Note: every value here is a machine-learned estimate of the named method's result; none was calculated or measured. Some random noise has been added.

For a sodium interstitial defect adjacent to a substitutional yttrium atom in diamond cubic silicon, we find the surrogate HSE pairing energy (neutral pair from neutral constituents, positive if bound) to be 1.9 eV.
Turning to Ge containing the sulfur interstitial attached to the Be2V complex (remark: all defects neutral), the surrogate HSE interstitial-to-cluster binding energy amounts to 5.6 eV.
Based on surrogate HSE, the binding energy E_b (neutral defects, energy released on pairing) for a defect pair of As substituting for N and a Nb interstitial in zinc-blende boron nitride is estimated at 0.7 eV.
For the defect in α-Ge made by adding interstitial molybdenum to a vacancy decorated with three Sn on adjacent substitutional sites, the trapping energy (energy released when the neutral cluster binds one more neutral interstitial) at the surrogate HSE level of theory is 2.0 eV.
Surrogate HSE puts the complex binding energy for neutral pair from neutral constituents (positive = bound) for the Zr–Zr complex (Zr_Sn–Zr_i) in rutile SnO2 at 0.6 eV.
Surrogate HSE pairing energy for neutral pair from neutral constituents (positive if bound) for the Cd_{Si}-C_{i} associate in zinc-blende SiGe (alloy in an ordered configuration): about 0.6 eV.
What does surrogate HSE give for the binding energy (positive if they attract) (between neutral defects) of a Se dopant on a Ge site complexed with a Zr dopant on a Ge site (Se_Ge–Zr_Ge) in zincblende SiGe (#216, ordered alloy)? 0.9 eV.
